Rough figures, taken from calculations and perturbed at random.

Turning to a film of cubic AuZn(100) on rhombohedral ZnSnO₃(112̄0) (remark: this method failed a lab check: a barrier's change between two metals on one substrate), the approximate r2SCAN+rVV10 with HSE06 band edges Φ_Bn amounts to about -0.62 eV.
Note on a film of fcc Pd(110) on cubic BP(110) (remark: this method failed a lab check: a barrier's change between two metals on one substrate): Φ_Bn with approximate r2SCAN+rVV10 with HSE06 band edges is about 1.16 eV.
Entry for Zr₃Ir on AlAs(001) (remark: this method failed its lab check): approximate r2SCAN with HSE06 band edges Φ_Bn = 0.48 eV.
Checked the approximate r2SCAN with HSE06 band edges Φ_Bn for PdSb₂ on AlP(001) (remark: this method failed its lab check) and got about 1.00 eV.
At the approximate r2SCAN with HSE06 band edges level, the Φ_Bn for Hf₃Si₂ on β-Ga₂O₃(001) (remark: this method failed its lab check) is 0.26 eV.
We consider monolayer SnS on Y(0001) (remark: the sheet didn't stay whole; this method failed a lab check: a barrier's change between two contacts, against spectra), for which the approximate r2SCAN+rVV10 with HSE06 band edges Φ_Bn is 0.9 eV.
If approximate r2SCAN+rVV10 with HSE06 band edges is used for Fm-3m TbAs(100) on F-43m AlAs(110) (remark: this method failed a lab check: a barrier's change between two metals on one substrate; 4f levels left out), the resulting Φ_Bn is about 0.7 eV.
